ML estimates (not calculations)

crystal, method, remark, effective work function [eV]
HfBe on amorphous HfSiO4, ML-r²SCAN, a learned potential made the glass; this method failed a lab check, 3.9
"largely disordered LaOs/ZrO₂ stack, interfacial oxygen 7 nm⁻²", ML-r²SCAN, a learned potential made the glass; this method failed a lab check, 3.4
Nb₃Sb/HfSiO₄ stack, ML-r²SCAN, a learned potential made the glass; this method failed a lab check, 4.3
Mn3Ta on amorphous ZrO2, ML-r²SCAN, a learned potential made the glass; this method failed a lab check, 4.1
Ru₃Mo/Al₂O₃ stack, ML-r²SCAN, a learned potential made the glass; this method failed a lab check, 4.4
crystalline MoMg on amorphous ZrO2, ML-r²SCAN, a learned potential made the glass; this method failed a lab check, 3.6
ReY/Al₂O₃ stack, ML-r²SCAN, a learned potential made the glass; this method failed a lab check, 3.3
NiLa on amorphous Al2O3, ML-r²SCAN, a learned potential made the glass; this method failed a lab check, 3.3
largely disordered Tl3Ir on amorphous ZrO2 with 2 O/nm² between them, ML-r²SCAN, a learned potential made the glass; this method failed a lab check, 4.4
SbNb/Al₂O₃ stack, ML-r²SCAN, a learned potential made the glass; this method failed a lab check, 4.6
crystalline Ir₃Hf/HfO₂ stack, ML-r²SCAN, a learned potential made the glass; this method failed a lab check, 4.4
"crystalline Zr₃HfC₄/Al₂O₃ stack, interfacial oxygen 4.5 nm⁻²", ML-r²SCAN, a learned potential made the glass; this method failed a lab check, 3.7
crystalline Ir₃Tc/Al₂O₃ stack, ML-r²SCAN, a learned potential made the glass; this method failed a lab check, 5.2
Cd₃Ru/ZrO₂ stack, ML-r²SCAN, a learned potential made the glass; this method failed a lab check, 3.9
crystalline TaSrN₂/Al₂O₃ stack, ML-r²SCAN, a learned potential made the glass; this method failed a lab check, 3.4
BeMn/ZrO₂ stack, ML-r²SCAN, a learned potential made the glass; this method failed a lab check, 3.9